{"formula": "fcc Rh (100)/orthorhombic BaTiO3 (100) junction", "xc": "ML-r2SCAN+rVV10", "remark": "this method failed a lab check", "W_sep [J m-2]": 2.2}
{"formula": "TiMnOs2", "sg": "Fm-3m", "case": "(110) surface", "xc": "an ML model of the study of adsorption in HSE06 (starting from r2SCAN's structures)", "HSE06 adsorption energy of N [eV]": -1.8}